Formula  Space group  Case  Method  Remark  Result
FrHCl$_2$(105) slab  Immm, #71  from the bulk band edges  ML-r2SCAN+rVV10  -  valence band maximum below the vacuum level 6.82 eV
CaMg$_3$  P6$_3$/mmc, #194  -  ML-r²SCAN  -  bulk modulus B$_0$ 31.1 GPa
Ba$_2$HfS$_4$(001)/La$_3$TaO$_7$(100) heterointerface  -  -  ML-r2SCAN+rVV10 with HSE06 band edges  -  ΔE$_v$ (film relative to the substrate) 0.72 eV
β-Al$_{0.25}$In$_{0.5}$Ga$_{1.25}$O$_3$/β-Al$_{0.5}$In$_{0.5}$GaO$_3$ heterostructure on a ($\bar{2}$01) β-Ga$_2$O$_3$ substrate  -  -  an ML model of a dielectric-dependent hybrid + SOC  this method failed a lab check  ΔE$_c$ (second layer relative to the first layer) 0.14 eV
a-SiO$_2$/a-HfO$_2$ (Bi oxide layer, 10.9×10¹⁴ cations cm⁻²)  -  -  ML-r²SCAN  a learned potential made the glass; this method failed a lab check; the HfO2 is largely crystalline  gate threshold voltage shift -0.719 V
V$_8$MoZn$_2$  C2/m, #12  -  ML-r²SCAN  -  bulk modulus B$_0$ 154 GPa
Y$_5$RhAu$_9$(001) slab  I4mm, #107  -  ML-r²SCAN  -  electron work function 4.49 eV
LiNbGa4Cu4O13  C2/m  -  ML-r²SCAN  without LO-TO splitting  highest optical phonon frequency at Γ 759 cm-1
GeN$_2$(101) slab  P4$_3$2$_1$2, #96  -  ML-r²SCAN  -  valence band maximum below the vacuum level 5.39 eV
RbScSnO$_4$(011) slab  Pm, #6  from the bulk band edges  ML-HSE  -  valence band maximum below the vacuum level 5.95 eV
Tl(10$\bar{1}$0)/SnSe monolayer  -  -  ML-r2SCAN+rVV10  -  unrelaxed work of adhesion 0.50 J m⁻²
RaICl  Pnma, #62  -  ML-r2SCAN+rVV10  -  E$_f$ -2.57 eV atom⁻¹
In(101)/WSSe monolayer (Se side down)  -  -  ML-r2SCAN+rVV10 with HSE06 band edges  this method failed a lab check  electron barrier height 0.70 eV
Pd$_3$InSb$_8$  Cm, #8  -  ML-r2SCAN+rVV10  -  predicted energy gap 0.00 eV
BaSeO$_3$  R3m, #160  -  ML-r2SCAN+U and HSE06  -  electronic part of the relative permittivity (ε$_{el}$) 3.37
Sc$_2$HfSi$_2$  Cm, #8  -  ML-r²SCAN  -  bulk modulus B$_0$ 110 GPa
BiMnRhO$_6$  P2$_1$, #4  -  ML-GGA-PBEsol  -  bulk resistivity at room temperature 87 micro-ohm cm
AlGaN$_2$(0001) with a Ti$_2$Ga$_3$ overlayer  -  -  ML-r2SCAN with HSE06 band edges  this method failed a lab check  electron barrier height 1.22 eV
Si(111) with a Co$_2$Si overlayer, with Ti segregation  -  -  ML-r²SCAN  -  interfacial energy per unit area (γ$_{int}$) -0.02 J m⁻²
amorphous Sr76Zr24 oxide  -  -  ML-r2SCAN with HSE06's shift  a learned potential made the glass; this method failed a lab check  predicted optical band gap (Tauc) 4.51 eV
crystalline Hf$_3$MoN$_4$/a-HfO$_2$, interfacial oxygen 2 nm⁻²  -  -  ML-r²SCAN  a learned potential made the glass  unrelaxed W$_{sep}$ 4.59 J m⁻²
Ta(110)/ZrS$_2$ monolayer  -  -  ML-r2SCAN+rVV10  -  unrelaxed work of adhesion 3.12 J m⁻²
Nb$_5$S$_4$Sb$_4$  I4/m, #87  -  ML-GGA-PBEsol  -  bulk resistivity at room temperature 106 micro-ohm cm
Sr$_3$GaN$_3$(0001)/orthorhombic CsPbBr$_3$(010) heterointerface  -  -  ML-r2SCAN+rVV10 with HSE06 band edges  -  ΔE$_v$ (film relative to the substrate) -0.21 eV